Estimates for ideal, clean interfaces

film of TbN(100) on BaCl₂(100) by surrogate r2SCAN+rVV10 -> work per unit area to separate the interface into two free surfaces 0.46 J/m2
film of hexagonal Co(10-10) on Ga₂AsP(001) [zincblende (100)] by surrogate r2SCAN+rVV10 (remark: this method failed a lab check: work of separation) -> work per unit area to separate the interface into two free surfaces 2.24 J/m2
film of Sn(110) on TiB₂(10-11) by surrogate r2SCAN+rVV10 -> work per unit area to separate the interface into two free surfaces 1.99 J/m2
film of Y₂C₃(100) on Os(10-10) by surrogate r2SCAN+rVV10 -> work per unit area to separate the interface into two free surfaces 3.24 J/m2
film of NbB₂(10-11) on FeAl₃Si₂(110) by surrogate r2SCAN+rVV10 -> work per unit area to separate the interface into two free surfaces 2.53 J/m2
Pm-3m HoRh(111) on F-43m AlAs(111)B by surrogate r2SCAN+rVV10 (remark: this method failed a lab check: work of separation) -> work per unit area to separate the interface into two free surfaces 2.77 J/m2
Pnma SnS(100) on F-43m ScAuSn(110) by surrogate r2SCAN+rVV10 -> work per unit area to separate the interface into two free surfaces 1.02 J/m2
ScB₂(10−11) (aluminium diboride structure) covered by K(110) by surrogate r2SCAN+rVV10 (remark: this method has passed no lab check, and failed one on pairs that react) -> reversible work per unit area to separate the interface into two free surfaces 0.86 J/m2
film of HfIr₃(111) on SrCaGe(001) by surrogate r2SCAN+rVV10 (remark: this method failed a lab check: work of separation) -> work per unit area to separate the interface into two free surfaces 2.37 J/m2
film of Mo₃Si(111) on PrH₂(111) by surrogate r2SCAN+rVV10 -> work per unit area to separate the interface into two free surfaces 2.96 J/m2
film of TaB(010) on CrSi₂(10-10) by surrogate r2SCAN+rVV10 (remark: this method failed a lab check: work of separation) -> work per unit area to separate the interface into two free surfaces 5.05 J/m2
film of Ba₂MgWO₆(100) on InGaAs₂(001) [zincblende (100)] by surrogate r2SCAN+rVV10 -> work per unit area to separate the interface into two free surfaces 1.46 J/m2
P21/m TiS3(001) on I4/mmm Sr4As2O(101) by surrogate r2SCAN+rVV10 -> work per unit area to separate the interface into two free surfaces 0.69 J/m2
film of SiC(110) [F-43m] on WSe₂(0001) by surrogate r2SCAN+rVV10 -> work per unit area to separate the interface into two free surfaces 0.41 J/m2
film of FeAl₆(001) on Ta(100) by surrogate r2SCAN+rVV10 -> work per unit area to separate the interface into two free surfaces 4.21 J/m2
film of ZnV₂O₆(10-1) on V₂O₅(001) by surrogate r2SCAN+rVV10 -> work per unit area to separate the interface into two free surfaces 0.26 J/m2
film of Co₂Al₉(101) on Th(111) by surrogate r2SCAN+rVV10 -> work per unit area to separate the interface into two free surfaces 3.02 J/m2
film of CuInTe₂(001) on PtAs₂(110) by surrogate r2SCAN+rVV10 -> work per unit area to separate the interface into two free surfaces 1.31 J/m2
film of Ta₂B(211) on GaSb(110) by surrogate r2SCAN+rVV10 (remark: this method failed a lab check: work of separation) -> work per unit area to separate the interface into two free surfaces 2.23 J/m2
film of Ta₂Si(101) on CuRhO₂(01-12) by surrogate r2SCAN+rVV10 (remark: this method failed a lab check: work of separation) -> work per unit area to separate the interface into two free surfaces 3.22 J/m2
P-3m1 Co2AlSi2(01-11) on F-43m VFeSb(100) by surrogate r2SCAN+rVV10 (remark: this method failed a lab check: work of separation) -> work per unit area to separate the interface into two free surfaces 2.98 J/m2
film of FePt(100) on LiH(100) by surrogate r2SCAN+rVV10 (remark: this method failed a lab check: work of separation) -> work per unit area to separate the interface into two free surfaces 2.3 J/m2
film of Rb₂CaH₄(001) on YOF(0001) by surrogate r2SCAN+rVV10 -> work per unit area to separate the interface into two free surfaces 0.18 J/m2
film of Sr₃SnO(100) on TaB(010) by surrogate r2SCAN+rVV10 -> work per unit area to separate the interface into two free surfaces 2.19 J/m2